Properties predicted by machine learning for materials that may not exist (not calculations)

ML-r2SCAN+rVV10 predicts that hexagonal cadmium hydroxide fluoride [P6_3mc, #186] has a valence-band hole effective mass of 2.91 m₀.
ML-DFT (r2SCAN) gives rhombohedral Zr3Pt2N2 [R-3m, #166] an enthalpy of formation of -1.43 eV atom⁻¹.
ML-hybrid DFT (HSE06) predicts that monoclinic In2Te2Se [Cc, #9] has an electronic dielectric constant of 7.69.
ML-r2SCAN+rVV10 gives Ni (111) in contact with Ta3N5 (110) (pseudobrookite type) (remark: this method failed a lab check) a W_sep of 2.16 J/m^2.